Approximate values from a learned model for materials that may not exist:

Compound & Space group & Method & Photovoltaic efficiency limit of a 0.5 μm film from direct optical transitions [%] \\
\hline
YScO2S & P321 & ML-r2SCAN shifted to the HSE06 gap & 0.0 \\
CaPtF$_{6}$ & R$\bar{3}$ & ML-r2SCAN shifted to the HSE06 gap & 0.1 \\
Sn$_{3}$S$_{2}$O & P1 & ML-r2SCAN+rVV10 shifted to the HSE06 gap & 18.4 \\
Ba$_{3}$Bi$_{2}$As$_{4}$ & C2/c & ML-r2SCAN+rVV10 shifted to the HSE06 gap & 20.2 \\
P9H20Cl5N & I-4 & ML-r2SCAN+rVV10 shifted to the HSE06 gap & 0.1 \\
Cs2KTlAs2 & Ibam & ML-r2SCAN+rVV10 shifted to the HSE06 gap & 24.5 \\
Ga$_{16}$H$_{16}$N$_{6}$O$_{8}$ & C2 & ML-r2SCAN+rVV10 shifted to the HSE06 gap & 0.0 \\
HAlO2 & P21/c & ML-r2SCAN+rVV10 shifted to the HSE06 gap & 0.0 \\
Sc$_{7}$Ga(AsO$_{4}$)$_{8}$ & P$\bar{4}$m2 & ML-r2SCAN shifted to the HSE06 gap & 0.0 \\
Si$_{20}$H$_{39}$N$_{5}$O$_{7}$ & P1 & ML-r2SCAN+rVV10 shifted to the HSE06 gap & 0.0 \\
KNaGd$_{2}$Se$_{3}$S & P2$_{1}$ & ML-r2SCAN+rVV10 shifted to the HSE06 gap & 3.9 \\
Cs$_{2}$RbGa$_{9}$ & I$\bar{4}$m2 & ML-r2SCAN shifted to the HSE06 gap & 13.6 \\
FrRb$_{2}$TlCl$_{4}$ & P2/m & ML-r2SCAN+rVV10 shifted to the HSE06 gap & 0.0 \\
SrUI$_{6}$ & Cc & ML-r2SCAN+rVV10 shifted to the HSE06 gap & 6.7 \\
C$_{14}$H$_{7}$RbO$_{8}$ & C2/m & ML-r2SCAN+rVV10 shifted to the HSE06 gap & 2.9 \\
In$_{3}$IrS$_{6}$ & P2$_{1}$/m & ML-r2SCAN+rVV10 shifted to the HSE06 gap & 20.3 \\
C$_{13}$H$_{13}$NO$_{3}$S & P2$_{1}$ & ML-r2SCAN+rVV10 shifted to the HSE06 gap & 0.0 \\
BeSe$_{2}$O$_{5}$ & Pbcn & ML-r2SCAN shifted to the HSE06 gap & 0.0 \\
Na$_{8}$La$_{2}$Y$_{3}$Ho$_{3}$S$_{16}$ & R$\bar{3}$m & ML-r2SCAN shifted to the HSE06 gap & 0.6 \\
SnPdF$_{4}$ & I4/mcm & ML-r2SCAN shifted to the HSE06 gap & 3.5 \\
Na$_{2}$InScTe$_{2}$Se$_{2}$ & C2 & ML-r2SCAN+rVV10 shifted to the HSE06 gap & 12.2 \\
CsBiGeS4 & P21/c & ML-r2SCAN+rVV10 shifted to the HSE06 gap & 4.7 \\
HoAgCl$_{4}$ & C2/m & ML-r2SCAN+rVV10 shifted to the HSE06 gap & 0.0 \\
NH$_{4}$NaTeO$_{4}$ & Pna2$_{1}$ & ML-r2SCAN shifted to the HSE06 gap & 0.0 \\